Approximate values from a learned model (not calculations).

Sc2Ge3Mo18Pd2 (Cm) was studied in ML-r2SCAN, where its shear wave velocity equals 3.2 km s⁻¹.